Surrogate-model predictions

| crystal | symmetry | system | theory | remark | result |
|---|---|---|---|---|---|
| bixbyite diindium trioxide | - | copper–zirconium defect pair (Cu_{In}–Zr_{In}) | ML-DFT-HSE06 | - | binding energy for Cu_{In}⁰ + Zr_{In}⁺ ⇌ (Cu_{In}-Zr_{In})⁺ (positive if bound) 0.16 eV |
| ferroelectric orthorhombic hafnium(IV) oxide | - | silver–phosphorus defect pair (Ag_{Hf}–P_{Hf}) | surrogate DFT-HSE06 | shallow levels aren't counted | ε(4−/6−) − Ev 5.53 eV |
| h-boron nitride | - | potassium–carbon defect pair (K_{B}–Cᵢ) | estimated DFT-HSE06 | - | binding energy for K_{B}²⁻ + Cᵢ⁰ ⇌ (K_{B}-Cᵢ)²⁻ (positive if bound) 1.56 eV |
| sapphire (aluminum(III) oxide) | - | iodine–fluorine defect pair (I_{O}–Fᵢ) | estimated DFT-HSE06 | - | binding energy for neutral pair from neutral constituents (positive if bound) 6.89 eV |
| tetragonal zirconium(IV) oxide | P4₂/nmc | molybdenum hopping between interstitial positions, q = +6 | ML-estimated DFT-HSE06 | - | migration barrier 2.99 eV |
| diamond cubic elemental silicon | - | antimony–beryllium defect pair (Sb_{Si}–Beᵢ) | surrogate DFT-HSE06 | - | binding energy for Fermi energy at the valence band edge (positive if bound) -0.73 eV |
| 4H-carborundum | - | phosphorus–lithium defect pair (P_{Si}–Liᵢ) | surrogate DFT-HSE06 | - | binding energy for P_{Si}⁺ + Liᵢ⁻ ⇌ (P_{Si}-Liᵢ)⁰ (positive if bound) 0.97 eV |
| HfZrO4 | Pc | C on Hf's site next to Zn on Zr's site, an ordered alloy | ML-predicted DFT-HSE06 | - | binding energy for Fermi energy at mid-gap (positive if bound) 0.73 eV |
| sphalerite (zinc monosulfide) | - | phosphorus–vacancy defect pair (P_{S}–Va_{Zn}) | surrogate DFT-HSE06 | shallow levels aren't counted | ε(−/2−) − Ev 1.83 eV |
| indium gallium zinc oxide | P2/m | gallium–tungsten defect pair (Ga_{Zn}–W_{Ga}), ordered alloy structure | ML-DFT-HSE06 | shallow levels aren't counted | ε(4+/3+) − Ev 1.71 eV |
| WS2 | P63/mmc | P migration by the interstitial mechanism, bulk 2H, charge +1 | ML-DFT-r2SCAN | - | migration barrier 0.92 eV |
| diamond-cubic germanium | Fd-3m | bismuth–vacancy defect pair (Bi_{Ge}–Va_{Ge}) | estimated DFT-HSE06 | - | binding energy for neutral pair from neutral constituents (positive if bound) 1.91 eV |
| β-trisilicon tetranitride | P6₃/m | palladium hopping between interstitial positions, q = +1 | surrogate DFT-r2SCAN | - | migration barrier 0.29 eV |
| wurtzite beryllium monoxide | P6₃mc | molybdenum–nitrogen defect pair (Mo_{Be}–Nᵢ) | ML-DFT-HSE06 | shallow levels aren't counted | ε(3+/2+) − Ev 0.58 eV |
| rhombohedral LaAlO3 | R-3c | vacancy of La next to a vacancy of La | estimated DFT-HSE06 | - | binding energy for neutral pair from neutral constituents (positive if bound) 1.4 eV |
| wurtzite AlN | P63mc | In on Al's site next to Li on Al's site | ML-DFT-HSE06 | - | binding energy for Fermi energy at the conduction band edge (positive if bound) 0.02 eV |
| beta-gallium sesquioxide | - | strontium–copper defect pair (Sr_{Ga}–Cuᵢ) | surrogate DFT-HSE06 | shallow levels aren't counted | ε(+/0) − Ev 2.28 eV |
| rutile germanium(IV) oxide | - | fluorine–cobalt defect pair (F_{O}–Coᵢ) | estimated DFT-HSE06 | shallow levels aren't counted | ε(3+/2+) − Ev 1.83 eV |
| rutile tin(IV) oxide | P4₂/mnm | niobium–yttrium defect pair (Nb_{Sn}–Y_{Sn}) | estimated DFT-HSE06 | - | binding energy for Nb_{Sn}⁺ + Y_{Sn}⁰ ⇌ (Nb_{Sn}-Y_{Sn})⁺ (positive if bound) 0.48 eV |
| 2H-moly disulfide | P6₃/mmc | fluorine–nitrogen defect pair (F_{S}–Nᵢ) | estimated DFT-HSE06 | - | binding energy for F_{S}⁰ + Nᵢ⁻ ⇌ (F_{S}-Nᵢ)⁻ (positive if bound) 1.11 eV |
| zircon-type ZrSiO₄ | - | niobium–tantalum defect pair (Nb_{Si}–Ta_{Zr}) | surrogate DFT-HSE06 | shallow levels aren't counted | ε(0/−) − Ev 5.39 eV |
| CuAu-type InGaAs₂ | - | silver–barium defect pair (Ag_{Ga}–Ba_{In}), ordered alloy structure | surrogate DFT-HSE06 | - | binding energy for neutral pair from neutral constituents (positive if bound) 0.39 eV |
| wurtzite zinc monoxide | P6₃mc | phosphorus–lithium defect pair (P_{O}–Liᵢ) | estimated DFT-HSE06 | - | binding energy for P_{O}⁺ + Liᵢ⁺ ⇌ (P_{O}-Liᵢ)²⁺ (positive if bound) -0.11 eV |
| cubic diamond (carbon) | - | aluminum–chromium defect pair (Al_{C}–Crᵢ) | surrogate DFT-HSE06 | - | binding energy for Fermi energy at the conduction band edge (positive if bound) 0.66 eV |
| cubic calcium difluoride | - | molybdenum–zirconium defect pair (Mo_{Ca}–Zr_{Ca}) | ML-DFT-HSE06 | - | binding energy for Fermi energy at the conduction band edge (positive if bound) 0.93 eV |
| α-quartz silicon(IV) oxide | - | vacancy–lithium defect pair (Va_{O}–Liᵢ) | ML-predicted DFT-HSE06 | shallow levels aren't counted | ε(+/0) − Ev 5.91 eV |
| Si2N2O | Cmc21 | As on O's site next to C on Si's site | estimated DFT-HSE06 | - | binding energy for Fermi energy at mid-gap (positive if bound) 1.48 eV |
| SiGe | F-43m | La migration by the interstitial mechanism, ordered zinc-blende, charge +3 | estimated DFT-HSE06 | - | migration barrier 1.5 eV |
| zinc-blende gallium monoarsenide | F-43m | niobium hopping between interstitial positions, q = +1 | ML-DFT-r2SCAN | - | migration barrier 1.48 eV |